Machine-learned estimates follow: all values approximate what the named method would give, and none is a calculation or measurement. Some random noise has been added.

We report the ML-r2SCAN best-site segregation energy for a substitutional Sb atom placed at the Zn-on-Si(110) interface (remark: an idealized interface) as -1.2 eV.
Applied to one Cr atom in an interstitial position at the Ge(001) face beneath a layer of YGa (relaxed from COD 2310244) (remark: an idealized interface), ML-r2SCAN gives the minimum segregation energy (interface minus semiconductor interior, at the most favourable site) as -2.30 eV.
Applied to substitutional Ga at the plane of contact between ScIr2 (relaxed from COD 2310175) and SiGe(110) (remark: an idealized interface), ML-r2SCAN gives the segregation energy (dopant energy at the best interface site minus that inside the semiconductor) as about -0.4 eV.
Result for the Mo interstitial at the plane of contact between Bi (arsenic type) and Si(111) (remark: an idealized interface), ML-r2SCAN level, solute segregation energy (energy with the dopant at its preferred interface site less that with it in the semiconductor): about -1.1 eV.
The ML-r2SCAN bulk-to-interface transfer energy (dopant energy at the best interface site minus that in the semiconductor) for the Zr interstitial at the ScSn2/Si(110) interface (remark: an idealized interface) is -1.6 eV.
As for the Zn_Si substitutional defect at the plane of contact between amorphous SiO2 and Si(001) (remark: an idealized interface; a learned potential made the glass), the interface segregation energy with ML-r2SCAN comes out at -0.28 eV.
If ML-r2SCAN is used for substitutional Sn on the Si site at the ZrB12/Si(110) interface (remark: an idealized interface), the resulting solute segregation energy (energy with the dopant at its preferred interface site less that with it in the semiconductor) is -0.5 eV.
Q: What is the ML-r2SCAN segregation energy (minimum dopant energy over interface sites minus its energy within the semiconductor) for Zn at a site normally held by Si at the interface between BaGe6 and Si(110) (remark: an idealized interface)? A: -1.4 eV.
Question: For AuAl2 on SiGe(001) with one Te atom in place of a host Si atom at the interface (remark: an idealized interface), what is the segregation energy per atom (most stable interface position minus a position inside the semiconductor) in ML-r2SCAN? Answer: -2.5 eV.
The value we adopt for the ML-r2SCAN segregation energy per atom (most stable interface position minus a position inside the semiconductor) of the O interstitial at the interface of Pt on Si(110) (remark: an idealized interface) is -1.05 eV.
Here the interfacial dopant segregation energy for the Ta_i defect at the buried interface of amorphous Ta0.6Si0.4O2.3-covered Si(001) (remark: an idealized interface; a learned potential made the glass) is given by ML-r2SCAN as -0.08 eV.
Q: What is the ML-r2SCAN bulk-to-interface transfer energy (dopant energy at the best interface site minus that in the semiconductor) for a single H interstitial at the interface of GdSi2 on Ge(001) (remark: an idealized interface)? A: -1.5 eV.
The ML-r2SCAN interfacial segregation energy (energy at the preferred interface site, taking the semiconductor interior as zero) for Mg on a host lattice site at the interface between WN (WC type) and Si(110) (remark: an idealized interface) is -4.02 eV.
Based on ML-r2SCAN, the best-site segregation energy for Mg on the Si sublattice in the interfacial region of amorphous Y0.8Sr0.2O1.4/Si(001) (remark: an idealized interface; a learned potential made the glass) is estimated at -1.7 eV.
For a system consisting of a single Te atom replacing Si at an interface site in the amorphous HfO1.22N0.52/SiGe(001) stack (remark: an idealized interface; a learned potential made the glass), the ML-r2SCAN segregation energy (energy change on moving the dopant from inside the semiconductor to its most stable interface site) is -1.4 eV.
Q: What is the ML-r2SCAN dopant segregation energy (best interface site relative to the semiconductor interior, negative if the interface is preferred) for interstitial Ni where amorphous Ga0.7La0.3O1.5 meets Si(001) (remark: an idealized interface; a learned potential made the glass)? A: -0.17 eV.
We consider the Re/SiGe(110) heterointerface hosting a single W interstitial (remark: an idealized interface), for which the ML-r2SCAN segregation energy (dopant energy at the best interface site minus that inside the semiconductor) is -2.7 eV.
Going by ML-r2SCAN, the solute segregation energy (energy with the dopant at its preferred interface site less that with it in the semiconductor) for the V3Ge/Si(001) interface with an interstitial S atom (remark: an idealized interface) should be -0.2 eV.
